Rough figures, taken from calculations and perturbed at random

Crystal, Symmetry, System, Functional, Remark, Result
α-GaN, -, single F interstitial immediately neighbouring the Zn-on-Ga substitution, approximate HSE06, Zn_Ga–F_i can rearrange into a lower defect, distance of the -1/-2 level below the conduction band 1.26 eV
o-HfO2, Pca21, Sc_Hf-H_i complex, approximate HSE06, -, depth of the 0/-2 level below the CBM 1.84 eV